Machine-learning estimates for possibly hypothetical materials (not first-principles results).

According to ML-r²SCAN, CuCoIrZn (F-43m) has a logarithmic derivative of the magnetic moment with respect to volume of 0.7.
According to ML-r²SCAN, La2Ni3IrP4 (P-4m2, no. 115) has a logarithmic derivative of the magnetic moment with respect to volume of 1.8.
At the ML-r²SCAN level, MgGa5Co13Cu33Ni6 (P4/mmm, no. 123) shows a logarithmic derivative of the magnetic moment with respect to volume of 0.8.
At the ML-r²SCAN level, Ra2Cu(PO4)2 (Pm-3n) shows a logarithmic derivative of the magnetic moment with respect to volume of 0.0.
At the ML-r²SCAN level, VCo2B3 (Pnma) shows a logarithmic derivative of the magnetic moment with respect to volume of 4.6.
At the ML-r2SCAN+U level, Cd3Co2O7 (I4/mmm, no. 139) shows a logarithmic derivative of the magnetic moment with respect to volume of 1.0.
At the ML-r²SCAN level, ZnNiIr4O8 (F-43m, no. 216) shows a logarithmic derivative of the magnetic moment with respect to volume of 0.3.
At the ML-r²SCAN level, Gd5Zn3N (P63/mcm) shows a logarithmic derivative of the magnetic moment with respect to volume of 0.0.
At the ML-r²SCAN level, HfRuRh2In2 (P3m1, no. 156) shows a logarithmic derivative of the magnetic moment with respect to volume of 5.3.
According to ML-r²SCAN, Ce2NiGa10 (I4/mmm) has a logarithmic derivative of the magnetic moment with respect to volume of 0.6.
At the ML-r²SCAN level, NiV5P3 (P21/m, no. 11) shows a logarithmic derivative of the magnetic moment with respect to volume of 7.5.
According to ML-r²SCAN, Pd3ZrRu4 (P4/mmm, no. 123) has a logarithmic derivative of the magnetic moment with respect to volume of 5.1.
At the ML-r²SCAN level, TaTcIrAl (F-43m, no. 216) shows a logarithmic derivative of the magnetic moment with respect to volume of 4.4.
At the ML-r²SCAN level, AgMnSeSb4 (Cmce, no. 64) shows a logarithmic derivative of the magnetic moment with respect to volume of 0.6.
According to ML-r²SCAN, La14Dy6In7Co4 (P4/mmm, no. 123) (remark: 4f moments left out) has a logarithmic derivative of the magnetic moment with respect to volume of 3.3.
At the ML-r²SCAN level, PtCrGeO6 (P42nm, no. 102) shows a logarithmic derivative of the magnetic moment with respect to volume of 0.9.
At the ML-r2SCAN+U level, GeV2O6 (P-1, no. 2) shows a logarithmic derivative of the magnetic moment with respect to volume of 0.3.
At the ML-r2SCAN+U level, Ba3SrAl2Ni2O9 (Cmm2, no. 35) shows a logarithmic derivative of the magnetic moment with respect to volume of 0.1.
At the ML-r²SCAN level, MnInLi4S8 (F-43m) shows a logarithmic derivative of the magnetic moment with respect to volume of 0.5.
According to ML-r²SCAN, CrRh6Au (C2/m, no. 12) has a logarithmic derivative of the magnetic moment with respect to volume of 2.2.
At the ML-r²SCAN level, Zn2Sb3IrRh6 (Imm2, no. 44) shows a logarithmic derivative of the magnetic moment with respect to volume of 4.6.
According to ML-r²SCAN, V3Nb5 (Cmmm, no. 65) has a logarithmic derivative of the magnetic moment with respect to volume of 6.7.